Neural-network predictions for materials that may not exist.

formula, theory, remark, result
AlP/Al₀.₉₃₇₅Ga₀.₀₆₂₅As₀.₃₇₅P₀.₆₂₅ interface grown on GaP₀.₆₈₇₅Sb₀.₃₁₂₅(001), ML-HSE06 + spin-orbit coupling, this method failed a lab check, barrier height for electrons going from AlP to Al₀.₉₃₇₅Ga₀.₀₆₂₅As₀.₃₇₅P₀.₆₂₅ 0.18 eV
Hg0.375Zn0.625S/ZnS0.5Se0.125Te0.375 on GaAs(001), ML-HSE06 + spin-orbit coupling, this method failed a lab check, barrier height for electrons going from Hg₀.₃₇₅Zn₀.₆₂₅S to ZnS₀.₅Se₀.₁₂₅Te₀.₃₇₅ 1.01 eV
Al₀.₄₃₇₅In₀.₅₆₂₅As/In₀.₂₅Al₀.₁₂₅Ga₀.₆₂₅As interface grown on InP(110), ML-HSE06 + spin-orbit coupling, this method failed a lab check, barrier height for electrons going from In₀.₅₆₂₅Al₀.₄₃₇₅As to In₀.₂₅Al₀.₁₂₅Ga₀.₆₂₅As -0.34 eV
GaSb₀.₈₇₅As₀.₁₂₅/In₀.₆₂₅Ga₀.₃₇₅As₀.₅P₀.₅ interface grown on GaSb(001), ML-HSE06 + spin-orbit coupling, this method failed a lab check, barrier height for electrons going from GaAs₀.₁₂₅Sb₀.₈₇₅ to In₀.₆₂₅Ga₀.₃₇₅As₀.₅P₀.₅ -0.44 eV
Cd₀.₁₂₅Zn₀.₈₇₅Se/ZnTe₀.₁₈₇₅Se₀.₈₁₂₅ interface grown on Zn₀.₈₇₅Cd₀.₁₂₅Se(001), ML-HSE06 + spin-orbit coupling, this method failed a lab check, barrier height for electrons going from Zn₀.₈₇₅Cd₀.₁₂₅Se to ZnSe₀.₈₁₂₅Te₀.₁₈₇₅ 0.18 eV
Al₀.₉₃₇₅In₀.₀₆₂₅Sb/Al₀.₃₇₅In₀.₆₂₅As interface grown on Al₀.₆₈₇₅Ga₀.₃₁₂₅Sb(001), ML-HSE06 + spin-orbit coupling, this method failed a lab check, barrier height for electrons going from In₀.₀₆₂₅Al₀.₉₃₇₅Sb to In₀.₆₂₅Al₀.₃₇₅As -1.02 eV
Mg0.125Zn0.875O/Al0.4375Ga0.5625N on ZnO(0001), ML-HSE06 + spin-orbit coupling, this method failed a lab check, barrier height for electrons going from Mg₀.₁₂₅Zn₀.₈₇₅O to Al₀.₄₃₇₅Ga₀.₅₆₂₅N 0.64 eV
Hg0.0625Zn0.9375S0.875Se0.125/Hg0.125Zn0.875S on GaAs(110), ML-HSE06 + spin-orbit coupling, this method failed a lab check, barrier height for electrons going from Hg₀.₀₆₂₅Zn₀.₉₃₇₅S₀.₈₇₅Se₀.₁₂₅ to Hg₀.₁₂₅Zn₀.₈₇₅S -0.13 eV
Ga₀.₉₃₇₅In₀.₀₆₂₅N/AlN interface grown on AlN(0001), ML-HSE06 + spin-orbit coupling, this method failed a lab check, barrier height for electrons going from In₀.₀₆₂₅Ga₀.₉₃₇₅N to AlN 1.62 eV
Ga₀.₃₇₅Al₀.₆₂₅P/AlAs interface grown on GaP(001), ML-HSE06 + spin-orbit coupling, this method failed a lab check, barrier height for electrons going from Al₀.₆₂₅Ga₀.₃₇₅P to AlAs -0.13 eV
Ga₀.₆₈₇₅In₀.₃₁₂₅As/GaP₀.₄₃₇₅As₀.₅₆₂₅ interface grown on GaAs₀.₇₅P₀.₂₅(110), ML-HSE06 + spin-orbit coupling, this method failed a lab check, barrier height for electrons going from In₀.₃₁₂₅Ga₀.₆₈₇₅As to GaAs₀.₅₆₂₅P₀.₄₃₇₅ 0.46 eV
In0.25Ga0.75As0.0625Sb0.9375/Al0.75Ga0.25Sb on InAs(001), ML-HSE06 + spin-orbit coupling, this method failed a lab check, barrier height for electrons going from In₀.₂₅Ga₀.₇₅As₀.₀₆₂₅Sb₀.₉₃₇₅ to Al₀.₇₅Ga₀.₂₅Sb 0.58 eV
Ga₀.₃₇₅In₀.₆₂₅P/MgS interface grown on Zn₀.₆₂₅Cd₀.₃₇₅Se(001), ML-HSE06 + spin-orbit coupling, this method failed a lab check, barrier height for electrons going from In₀.₆₂₅Ga₀.₃₇₅P to MgS 0.76 eV
AlP0.375Sb0.625/In0.375Al0.4375Ga0.1875P on GaAs(001), ML-HSE06 + spin-orbit coupling, this method failed a lab check, barrier height for electrons going from AlP₀.₃₇₅Sb₀.₆₂₅ to In₀.₃₇₅Al₀.₄₃₇₅Ga₀.₁₈₇₅P 0.13 eV
ZnSe/In0.4375Ga0.5625As0.3125P0.6875 on InP(001), ML-HSE06 + spin-orbit coupling, this method failed a lab check, barrier height for electrons going from ZnSe to In₀.₄₃₇₅Ga₀.₅₆₂₅As₀.₃₁₂₅P₀.₆₈₇₅ -0.22 eV
In₀.₈₁₂₅Al₀.₁₈₇₅As₀.₆₂₅P₀.₃₇₅/In₀.₈₁₂₅Al₀.₁₈₇₅As₀.₅Sb₀.₅ interface grown on GaAs₀.₀₆₂₅P₀.₉₃₇₅(001), ML-HSE06 + spin-orbit coupling, this method failed a lab check, barrier height for electrons going from In₀.₈₁₂₅Al₀.₁₈₇₅As₀.₆₂₅P₀.₃₇₅ to In₀.₈₁₂₅Al₀.₁₈₇₅As₀.₅Sb₀.₅ -0.19 eV